Predictions of a model fitted to DFT for known or invented materials.

With ML-r2SCAN+rVV10, we obtain for the NbS2/1L BiOCl contact a unrelaxed work of separation of 0.2 J/m².
Calculations on a vanadium-for-bismuth substitution in dibismuth triselenide in Pnma (in the growth environment that most promotes this defect) with ML-r2SCAN+rVV10 with HSE06 band edges (remark: further charges may be stable) yield a formation energy with Fermi level in mid gap of 1.1 eV.